Estimates, from a fitted model

Columns: ML-estimated stiffness coefficient C11 [gigapascals]; ML-estimated formation enthalpy [eV/at.]
Mn<sub>23</sub>P<sub>6</sub> (#225): 194, -0.33
Br<sub>6</sub>Li<sub>2</sub>S (#225): 25.7, -0.8
Br<sub>6</sub>K<sub>2</sub>S: 22.7, -0.9
N<sub>2</sub>V: 542, -0.56
Fe<sub>5</sub>Mo<sub>5</sub>Ni<sub>6</sub>Si<sub>4</sub>: 283, -0.33
BaCuPt<sub>9</sub>Te<sub>12</sub>: 125, -0.43
SrN<sub>2</sub>Te<sub>0.6</sub>O<sub>5.4</sub>: 49.0, -1.1
Zn0.9Te0.1: 108, -0.15
MgPtTm<sub>4</sub>: 100, -0.62
Sr3Ca0.424Bi0.636N0.97O0.05: 76, -0.9
PtSr<sub>2</sub>: 48.6, -0.66
BrNbSi: 137, -0.8
Y7Se3: 105, -1.3
Ba<sub>3</sub>O<sub>9</sub>Pb<sub>2</sub>Ti: 221, -2.5
I<sub>11</sub>K<sub>3</sub>Se<sub>2</sub>Tl<sub>3</sub>: 18.2, -0.71
Pt<sub>2</sub>Ti: 317, -0.8
Ho<sub>2</sub>O<sub>7</sub>Pt<sub>2</sub>: 362, -2.2
B<sub>2</sub>O<sub>7</sub>Ti<sub>2</sub>: 295, -3.0
Mo0.1W0.9N0.98: 676, -0.31
Mn<sub>2</sub>SnZr: 145, -0.38
NiCl1.92F0.08: 77, -1.1
Br<sub>3</sub>FeRb (#194): 28.3, -1.3
La<sub>0.9</sub>Sn<sub>0.1</sub>: 47.9, -0.29
Fe<sub>0.91</sub>B<sub>0.09</sub> (#229): 248, -0.06
Ca0.01Mg0.01Co0.147Mn0.833CO3: 211, -1.8
ErSi<sub>3</sub> (#221): 141, -0.37
InO<sub>2</sub>Tl: 142, -1.4
Cu<sub>0.98</sub>Pt<sub>0.02</sub>: 174, -0.01
Lu2Al4FeSb2: 148, -0.59
ClEuF: 99, -3.5
Ag<sub>2</sub>Br<sub>6</sub>Pt: 31.9, -0.43
LuRh<sub>4</sub>Sb<sub>12</sub>: 176, -0.44